# Predictions of a model fitted to DFT

ML-r2SCAN+rVV10 run on Bi(0001) on TaN-ended Ta2N(11−21) (ε-Fe2N structure) finished: film–substrate separation = 2.3 Å
ML-r2SCAN+rVV10 run on NiAl (110)/ZnO (112̄0) stack finished: film–substrate separation = 1.9 Å
ML-r2SCAN+rVV10 run on Cr (110)/LiAlO₂ (100) stack finished: film–substrate separation = 2.0 Å
ML-r2SCAN+rVV10 run on Re(0001) on NaCl(110) (rock salt structure) finished: film–substrate separation = 2.7 Å
ML-r2SCAN+rVV10 run on Ga (010)/N-terminated MoN (112̄0) stack finished: film–substrate separation = 1.1 Å
ML-r2SCAN+rVV10 run on Ir(111) on Sr2TiO4(001) (K2NiF4 structure) finished: film–substrate separation = 2.4 Å
ML-r2SCAN+rVV10 run on Ta (110)/MoO₂ (100) stack finished: film–substrate separation = 1.4 Å
ML-r2SCAN+rVV10 run on CuAu (101)/Sn-terminated CaSnO₃ (010) stack finished: film–substrate separation = 2.0 Å
ML-r2SCAN+rVV10 run on Co (0001)/Al-terminated V₂AlC (0001) stack finished: film–substrate separation = 2.1 Å
ML-r2SCAN+rVV10 run on Ba (110)/Na₂O (111) stack finished: film–substrate separation = 2.9 Å
ML-r2SCAN+rVV10 run on Pt₃Sn (111)/N-terminated tungsten carbide-structured TaN (101̄2) stack finished: film–substrate separation = 1.8 Å
ML-r2SCAN+rVV10 run on RuAl (110)/ε-TaN-structured TaN (101̄1) stack finished: film–substrate separation = 1.6 Å
ML-r2SCAN+rVV10 run on Sn (100)/YAlO₃ (001) stack finished: film–substrate separation = 2.2 Å
ML-r2SCAN+rVV10 run on Au(111) on TiAl-ended Ti3AlC(001) (antiperovskite structure) finished: film–substrate separation = 2.1 Å
ML-r2SCAN+rVV10 run on Pb (111)/VSi-terminated V₃Si (001) stack finished: film–substrate separation = 2.1 Å
ML-r2SCAN+rVV10 run on TiAl (101)/LaGaO₃ (100) stack finished: film–substrate separation = 1.2 Å
ML-r2SCAN+rVV10 run on RuAl (110)/CaO (001) stack finished: film–substrate separation = 2.5 Å
ML-r2SCAN+rVV10 run on Cd(0001) on NbC(001) (rock salt structure) finished: film–substrate separation = 2.8 Å
ML-r2SCAN+rVV10 run on Re (0001)/Nb-terminated NbB₂ (0001) stack finished: film–substrate separation = 2.3 Å
ML-r2SCAN+rVV10 run on Al (111)/Y₂Si₂O₇ (111) stack finished: film–substrate separation = 1.9 Å
ML-r2SCAN+rVV10 run on RuAl (110)/IrO₂ (110) stack finished: film–substrate separation = 1.3 Å
ML-r2SCAN+rVV10 run on Ti (0001)/S-terminated Ti₂SC (0001) stack finished: film–substrate separation = 1.8 Å
ML-r2SCAN+rVV10 run on Li(110) on Y2Si2O7(111) (thortveitite structure) finished: film–substrate separation = 1.4 Å
ML-r2SCAN+rVV10 run on Ir (111)/Li₂O (111) stack finished: film–substrate separation = 2.6 Å